# Neural-network predictions for known or invented materials (not calculations)

[ML-r²SCAN+rVV10] SnSe₂ monolayer/Au(110): rigid work of separation = 0.99 J/m2